Estimates, from a fitted model

# ML-estimated band-gap energy [eV]; ML-estimated formation enthalpy [eV/atom]; ML-estimated thermal conductivity [W/(m K)]; ML-estimated high-frequency permittivity
CaK2Mn4Cr2O13: 1.27, -2.2, 2.6, 4.62
SiAgAsS4: 2.33, -0.45, 0.73, 6.4
Gd2S0.6Se0.4O6: 5.58, -2.9, 2.4, 3.50
LiFeCl4 [P21/c]: 2.45, -1.4, 1.9, 3.57
Ga0.77Sb1.23Se0.3: 0.60, -0.28, 3.5, 13.2
Na2.6YI0.4Cl6: 4.57, -2.2, 0.77, 2.74
Al10B12O41Sr8: 5.94, -3.2, 3.2, 2.50
Cu3VO0.53S3.47: 1.30, -0.69, 2.6, 6.5
Cs0.9Rb0.1EuAsS3: 1.72, -1.4, 0.9, 4.88
NaSF5: 6.61, -2.1, 1.2, 1.89
Ag3Er2RbSe5: 1.78, -1.2, 0.64, 6.7
Ba2SrGa0.2B0.8N3: 1.81, -1.0, 1.4, 5.0
Ba9Sb2As6Se3S24: 2.05, -1.2, 0.63, 5.4
Na2Cu0.25Ag0.75SbS3: 1.93, -0.73, 0.50, 5.6
MgTl5SiSbS7: 1.96, -0.62, 0.36, 7.1
Eu3WBr3O6: 2.50, -2.8, 2.2, 4.39
GaAs0.22P0.78: 2.13, -0.49, 25, 9.4
CsCd0.02YbZn0.98S3 [Cmcm]: 2.64, -1.7, 1.3, 4.42
MgCu2MoO6: 2.42, -1.7, 2.5, 3.88
Rb4Al4P19: 1.84, -0.50, 2.3, 6.6
P2Sn3S8: 2.36, -0.43, 1.1, 7.1
SeEuP: 1.17, -1.5, 2.1, 9.1
Ag2Al2GeSe6: 2.25, -0.63, 0.50, 6.4
PrAlTe3: 1.09, -1.2, 0.70, 9.1